# Predictions of a model fitted to DFT for known or invented materials

formula & symmetry & method & result \\
\hline
Na$_2$CeYS$_4$ & P2/m, No. 10 & ML-r2SCAN+rVV10 and r2SCAN & hole polaron binding 185 meV \\
La$_2$Al$_2$Sb$_3$ & C2/m, No. 12 & ML-r2SCAN+rVV10 & lowest plasma frequency 1.2 eV \\